P4/mmm MnIr(112) on I-42d AgAlTe2(110)
functional: ML-r2SCAN+rVV10 with HSE06 band edges
remark: this method failed a lab check
electron barrier: 1.16 eV

Ni2Mn3O8 (Pmn2_1)
functional: ML-r2SCAN+rVV10
formation energy: -1.76 eV/atom

Ba6Rh2Pt (P21/m)
functional: ML-r2SCAN
estimated band gap: 0.00 eV

TcF2 (P-3m1)
functional: ML-r2SCAN+U+rVV10
remark: without LO-TO splitting
highest zone-center phonon frequency: 515 cm-1

Mg2IrPt (R-3m)
functional: ML-r2SCAN
bulk modulus: 148 GPa

shandite-type Co3Sn2S2, Co_Sn–Sn_Co double antisite, charge: 0
functional: ML-r2SCAN
energy to exchange two nearby atoms: 4.33 eV

TiAl (101)–MgCO3 (10−14) (calcite structure) interface
functional: ML-r2SCAN+rVV10
remark: this method failed a lab check
work of separation: 0.64 J/m²

ZnIn5N6(10-10) surface (P31m)
functional: ML-r2SCAN+rVV10
work function: 5.22 eV

amorphous Si72Zn15Y13 oxynitride with 66% N
functional: ML-r2SCAN+rVV10
remark: a learned potential made the glass
formation energy: -1.69 eV/atom

Fm-3m LiI(111) on P4/nmm NaMgAs(001)
functional: ML-r2SCAN+rVV10 with HSE06 band edges
valence offset (film less substrate): -1.74 eV

Y2Mg3Pd4 (P-3m1)
functional: ML-r2SCAN
estimated band gap: 0.00 eV

NaLuGe2O6(11-1) surface (C2/c)
functional: ML-r2SCAN+rVV10
ionization energy: 6.44 eV

MnFe5B3 (C222)
functional: ML-r2SCAN
estimated band gap: 0.00 eV

Fe4ZnN (C2/c), (110) surface
functional: ML-r2SCAN
surface energy: 1.76 J/m2

a-Ge18In7Te46Se29
functional: ML-r2SCAN+rVV10
remark: a learned potential made the glass
density: 5.16 g/cm³

B(10-11) surface (R-3m), from the bulk band edges
functional: ML-r2SCAN
ionization energy: 5.00 eV

Fe50Ni34Hf16 metallic glass
functional: ML-r2SCAN
remark: a learned potential made the glass
formation energy: -0.05 eV/atom

Cd2NbSbO7(101) surface (Ima2)
functional: ML-r2SCAN
adsorption energy of O by r2SCAN: 2.45 eV

BP (F-43m), neutral B vacancy, B-rich
functional: ML-r2SCAN
formation energy: 4.36 eV

Pb3S2I2 (C2/m)
functional: ML-r2SCAN
estimated band gap: 1.84 eV

RaTiOF4 (Pbcn)
functional: ML-HSE06
remark: without LO-TO splitting
highest zone-center phonon frequency: 852 cm-1

AcCuSe2 (P2_1/c), neutral vacancy on the Cu sublattice (V_Cu), Cu-rich limit
functional: ML-r2SCAN
formation energy: 0.20 eV

WSeS (P6_3mc), interstitial H atom (H_i)
functional: ML-r2SCAN+rVV10 with HSE06 band edges
remark: further charges may be stable
transition level above valence band (0/-1): 1.34 eV

double perovskite Sr2NdBiO6(111) surface
functional: ML-r2SCAN
surface energy: 1.07 J/m2